Crystal, Symmetry, System, Theory, Remark, Result
a-La20Sb15Te21Se44, -, -, ML-r²SCAN+rVV10, a learned potential made the glass, mass density 5.59 g/cm3
interface between CoGa and In2AsP(110), -, -, ML-r2SCAN meta-GGA, -, interface energy per unit area 0.89 J/m^2
monoclinic BaNi5O6, "C2/m, #12", -, ML-r2SCAN meta-GGA, -, hole eff. mass 1.75 m₀
cubic B6Pt21Sc2, "Fm-3m, #225", "Pt–Sc exchange defect, charge: 0", ML-r2SCAN meta-GGA, -, antisite pair formation energy (nearby sites) 1.78 eV
CsScWO3F4, P1, (1-11) surface, ML-r²SCAN+rVV10, -, ionization potential (IP) 7.38 eV
orthorhombic Ca8Cu3In4N5, "Immm, #71", -, ML-r2SCAN meta-GGA, -, unscreened plasma frequency 2.81 eV
orthorhombic Au5Cd8Cs14Hg7Pt7(100), "Pmm2, #25", -, an ML model of the study of adsorption in HSE06+D4 (starting from r²SCAN's structures), -, HSE06-D4 Ead of O 0.78 eV
triclinic Cl4K2O2Pu, "P-1, #2", -, ML-r2SCAN meta-GGA, -, hole eff. mass 7.9 m₀
amorphous Ag69Al22Sn5Ga4 oxide, -, -, ML-r²SCAN+rVV10, a learned potential made the glass, modulus of elasticity 76 GPa
monoclinic AsHfO15P3Te2V2(010), "Pm, #6", from the bulk band edges, ML-HSE06 hybrid DFT, -, ionization potential (IP) 6.08 eV
hexagonal BeSiSr(10-10), "P63/mmc, #194", -, ML-r2SCAN meta-GGA, -, surface energy γ 1.11 J/m^2
monoclinic Ca2O6ScTa, "P21/m, #11", -, ML-r²SCAN+U, -, incompressibility 166 GPa
monoclinic Br3Cl10In6Na, "C2/c, #15", at 300 K, ML-r²SCAN+rVV10, -, isotope-pure lattice thermal conductivity (LTC) 0.39 W/(m·K)
Ru3Fe/ZrO2 interface, -, -, ML-r2SCAN meta-GGA, a learned potential made the glass, unrelaxed work of adhesion 2.10 J/m^2
"In0.0625Al0.625Ga0.3125As/GaAs, strained to Si0.5Ge0.5 (110)", -, -, ML-HSE06 + spin-orbit coupling, this method failed a lab check, CBO (GaAs relative to In0.0625Al0.625Ga0.3125As) -0.01 eV
amorphous SiO2/HfO2 with an oxide layer of 75% Ce and 25% Th, -, -, ML-r2SCAN meta-GGA, a learned potential made the glass; this method failed a lab check; the HfO2 is largely crystalline, Vt shift -0.470 V
triclinic Al2LiNaO4(10-2), "P1, #1", -, ML-r²SCAN+rVV10, -, ionization potential (IP) 5.16 eV
GaAlAs2, P-4m2, Zn on Al's site, "an ML model of the study of a defect (r²SCAN, against HSE06's band edges)", further charges may be stable, defect formation energy at mid-gap under the most favorable growth conditions -0.13 eV
K0.5Na0.5NbO3/PbHf0.5Ge0.5O3 on PbHfO3(001), -, -, an ML model of a dielectric-dependent hybrid + spin-orbit coupling, this method failed a lab check, VBO (K0.5Na0.5NbO3 relative to PbHf0.5Ge0.5O3) -0.41 eV
δ-NbN(100) contact to RuAs2(001), -, -, ML-r²SCAN+rVV10 with HSE06 band edges, this method failed a lab check, n-type barrier height 0.64 eV
triclinic Ca3Ge2O18Pb4Sr3(101), "P-1, #2", from the bulk band edges, ML-r2SCAN meta-GGA, -, ionization potential (IP) 5.89 eV
amorphous 69.5Ta2O5·22ZrO2·8.5TiO2, -, -, ML-r2SCAN meta-GGA, a learned potential made the glass, zero-frequency dielectric constant 19.8
Ag2ZnSiSe4, I-4, F on Se's site, ML-DD-RSH-CAM, further charges may be stable, ε(+/0) − Ev 2.17 eV
hexagonal CSbSc2, "P63/mmc, #194", -, ML-DFT (PBEsol), -, predicted energy gap 0.00 eV